crystal, symmetry, case, theory, activation barrier for hopping [eV]
PdSeO3, Pnma, "selenium vacancy hopping, ion charge: 3, path: the easiest", ML-HSE06 on a learned potential's paths, 1.5
Sc4Al6Ge9Se12, P-1, "aluminum vacancy hopping, ion charge: 1, path: the easiest", ML-r²SCAN on a learned potential's paths, 1.1
iron gallium phosphide Fe5GaP, P4/mmm, "iron interstitial migration, path: the easiest", ML-r²SCAN on a learned potential's paths, 0.5
PbYBeTe2S, Cmcm, "beryllium vacancy hopping, ion charge: 1, path: the easiest", ML-HSE06 on a learned potential's paths, 1.1
Ag2MgGeSe2S2, C2, "silver vacancy hopping, ion charge: 1, path: the easiest", ML-HSE06 on a learned potential's paths, 0.5
SnCl2, Pnma, "Cl migration by the interstitial mechanism, charge: -1, path: the easiest", ML-r²SCAN+rVV10 on a learned potential's paths, 0.1
Mn-Zn compound Mn5Zn3, Cmmm, "manganese interstitial migration, path: the easiest", ML-r²SCAN on a learned potential's paths, 0.4
Pd5AuSn4, Immm, "Au migration by the interstitial mechanism, path: the easiest", ML-r²SCAN on a learned potential's paths, 0.4
SrGaO(BO3), Ccc2, "boron vacancy hopping, ion charge: 3, path: the easiest", ML-HSE06 on a learned potential's paths, 1.5
Ag3TaTe4, I-42m, "Ag migration by the interstitial mechanism, charge: 1, path: the easiest", ML-r²SCAN on a learned potential's paths, 0.1
Ba2IrCoZn6, Fm-3m, "Ba migration by the vacancy mechanism, path: the easiest", ML-r²SCAN on a learned potential's paths, 1.1
nickel chloride NiCl2, R-3m, "nickel interstitial migration, ion charge: 2, path: the easiest", ML-r²SCAN+U+rVV10 on a learned potential's paths, 1.3
thallium cerium bromide TlCeBr4, C2/c, "cerium interstitial migration, ion charge: 2, path: the easiest", ML-HSE06 on a learned potential's paths, 1.5
Ba4NS, C2/m, "N migration by the vacancy mechanism, path: the easiest", ML-r²SCAN on a learned potential's paths, 1.3
CaAl4S7, C2/c, "Ca migration by the vacancy mechanism, charge: 2, path: the easiest", ML-r²SCAN on a learned potential's paths, 1.7
LiAgSnHgTe4, I-42m, "Ag migration by the interstitial mechanism, path: the easiest", ML-r²SCAN+rVV10 on a learned potential's paths, 0.2